| Formula | Space group | Functional | Remark | Result |
|---|---|---|---|---|
| Ca3MgAu6Ge4 | Imm2 | ML-r2SCAN meta-GGA | - | plasma frequency ωp 3.55 eV |
| junction between LaAl0.5Lu0.5O3 and PbSnO3, strained to LSAT (001) | - | an ML model of a dielectric-dependent hybrid + SOC | this method failed a lab check | CBO (second layer − the first layer) -3.07 eV |